crystal	theory	remark	static relative permittivity ε_r
a-H59Si41 (mass density 2.074 g cm⁻³)	ML-r²SCAN	a learned potential made the glass	9.6